{"compound": "Mo4W3Ta4", "space_group": "Cm, no. 8", "method": "ML-r2SCAN", "unscreened plasma frequency [eV]": 6.26}